Machine-learning estimates, not calculations

| Compound | Symmetry | System | Functional | Remark | Result |
|---|---|---|---|---|---|
| HfO2 | Pca21 | P_Hf-V_O pair | surrogate HSE06 | - | binding energy (positive if they attract) (P_Hf(-3) + v_O(0) → P_Hf–v_O(-3)) 1.38 eV |
| 4H-SiC | - | Co_C-O_i complex | surrogate HSE06 | - | defect-pair binding energy for Co_C(+3) + O_i(0) → Co_C–O_i(+3) 1.32 eV |
| wurtzite GaN | P63mc | Sr_Ga substitution beside an As_Ga substitution | ML-HSE06 | - | binding energy (positive if they attract) (As_Ga(0) + Sr_Ga(-1) → As_Ga–Sr_Ga(-1)) 0.44 eV |
| θ-Al2O3 | - | H_i defect adjacent to the W_Al substitutional defect | estimated HSE06 | - | charge-conserving binding energy for W_Al(0) + H_i(+1) → W_Al–H_i(+1) 1.22 eV |
| alpha-quartz SiO2 | - | Re on the Si sublattice immediately neighbouring one I atom in place of a host O atom | surrogate HSE06 | - | pair binding energy (I_O(+1) + Re_Si(+1) → I_O–Re_Si(+2)) -0.3 eV |
| monoclinic Ga2O3 | - | As-on-O substitution and the Nb_Ga substitutional defect on neighbouring sites | ML-estimated HSE06 | shallow levels aren't counted | +1/0 level, VBM-referenced 3.46 eV |